Estimated by a model fitted to DFT

Calculations on S on O's site next to interstitial N in α-Al2O3 (R-3c) with ML-estimated HSE06 hybrid DFT yield a complex binding energy (positive means attraction) for neutral defects of 0.21 eV.